Estimates for ideal, clean interfaces

[surrogate r2SCAN+rVV10] P63/mmc Nb4AlC3(0001) on R-3m Ba3Nb2O8(0001) (remark: this method failed a lab check: work of separation): work of separation = 1.17 J m⁻²
[surrogate r2SCAN+rVV10] cubic AlAs(110) with an orthorhombic Sb2Se3(101) overlayer: work of separation = 0.76 J m⁻²
[surrogate r2SCAN+rVV10] rhombohedral RbYS2(10-14) with an orthorhombic ScSi(010) overlayer (remark: this method failed a lab check: work of separation): work of separation = 0.99 J m⁻²
[surrogate r2SCAN+rVV10] P-3m1 Ta2C(01-11) on Fm-3m LiBr(100) (remark: this method failed a lab check: work of separation): work of separation = 0.55 J m⁻²
[surrogate r2SCAN+rVV10] Cmc21 MoP2(111) on Fm-3m Co(111): work of separation = 3.53 J m⁻²
[surrogate r2SCAN+rVV10] Tl(0001)–La2O3(0001) interface (remark: this method failed a lab check: a work of adhesion's change between two substrates): work of separation = 0.46 J m⁻²
[surrogate r2SCAN+rVV10] P21/m TaSe3(001) on P43212 ZnP2(001) (remark: this method failed a lab check: work of separation): work of separation = 0.51 J m⁻²
[surrogate r2SCAN+rVV10] hexagonal NbSi2(0001) with a L10 MnPt(110) overlayer: work of separation = 3.72 J m⁻²
[surrogate r2SCAN+rVV10] orthorhombic GeS(001) with a C15 HfMo2(110) overlayer (remark: this method failed a lab check: work of separation): work of separation = 3.47 J m⁻²
[surrogate r2SCAN+rVV10] Ta(110)–C-terminated W2C(110) interface (remark: this method has passed no lab check, and failed one on pairs that react): work of separation = 4.69 J m⁻²
[surrogate r2SCAN+rVV10] cubic CaS(100) with a cubic BaSnO3(110) overlayer: work of separation = 0.9 J m⁻²
[surrogate r2SCAN+rVV10] rhombohedral CuGaO2(01-12) with a hexagonal CaAgAs(10-10) overlayer: work of separation = 1.01 J m⁻²
[surrogate r2SCAN+rVV10] antiperovskite K3OI(100) with a tetragonal FePt(001) overlayer (remark: this method failed a lab check: work of separation): work of separation = 1.36 J m⁻²
[surrogate r2SCAN+rVV10] P4/mmm MnPt(101) on I41/amd NbBO4(110) (remark: this method failed a lab check: work of separation): work of separation = 1.68 J m⁻²
[surrogate r2SCAN+rVV10] rhombohedral TlBiTe2(0001) with a bcc Ta(100) overlayer (remark: this method failed a lab check: work of separation): work of separation = 2.12 J m⁻²
[surrogate r2SCAN+rVV10] hexagonal CdS(10-10) with a hexagonal Zr(0001) overlayer (remark: this method failed a lab check: work of separation): work of separation = 2.32 J m⁻²
[surrogate r2SCAN+rVV10] La(111)–B-terminated ReB2(0001) interface (remark: this method has passed no lab check, and failed one on pairs that react): work of separation = 3.51 J m⁻²
[surrogate r2SCAN+rVV10] orthorhombic ScGe(001) with a tetragonal Nb3Si(100) overlayer: work of separation = 2.8 J m⁻²
[surrogate r2SCAN+rVV10] cubic TaC(100) with a cubic V3Si(110) overlayer: work of separation = 3.67 J m⁻²
[surrogate r2SCAN+rVV10] hexagonal AuSn(0001) with a bcc Mo(100) overlayer: work of separation = 3.41 J m⁻²
[surrogate r2SCAN+rVV10] 4H SiC(11-20) with a cubic PmPo(100) overlayer (remark: this method failed a lab check: work of separation): work of separation = 1.64 J m⁻²
[surrogate r2SCAN+rVV10] cubic KCl(100) with a rhombohedral NaInS2(10-14) overlayer: work of separation = 0.27 J m⁻²
[surrogate r2SCAN+rVV10] Im-3m Nb(110) on P63mc InN(0001)B (remark: this method failed a lab check: work of separation): work of separation = 4.72 J m⁻²
[surrogate r2SCAN+rVV10] Pt(111) on Mo2N(101) (anti-anatase structure) (remark: this method has passed no lab check, and failed one on pairs that react): work of separation = 3.96 J m⁻²
[surrogate r2SCAN+rVV10] hexagonal BeO(11-20) with a cubic TiRu(110) overlayer (remark: this method failed a lab check: work of separation): work of separation = 1.3 J m⁻²
[surrogate r2SCAN+rVV10] rhombohedral RbLuO2(0001) with a hexagonal Co(10-11) overlayer (remark: this method failed a lab check: work of separation): work of separation = 0.59 J m⁻²
[surrogate r2SCAN+rVV10] P-3m1 Sc2C(0001) on I4mm BaSrTi2O6(110) [perovskite (100)] (remark: this method failed a lab check: work of separation): work of separation = 2.83 J m⁻²
[surrogate r2SCAN+rVV10] antiperovskite Sr3BiN(100) with a hexagonal AlN(11-20) overlayer: work of separation = 1.48 J m⁻²
[surrogate r2SCAN+rVV10] cubic SrZrO3(110) with an orthorhombic Nb3B4(001) overlayer (remark: this method failed a lab check: work of separation): work of separation = 2.37 J m⁻²
[surrogate r2SCAN+rVV10] Fm-3m Al(111) on Fm-3m Co2MnSn(111): work of separation = 3.99 J m⁻²
[surrogate r2SCAN+rVV10] cubic Pd16S7(110) with a cubic CoSi2(110) overlayer: work of separation = 3.08 J m⁻²
[surrogate r2SCAN+rVV10] orthorhombic CuTe(001) with a tetragonal HfH2(101) overlayer: work of separation = 0.81 J m⁻²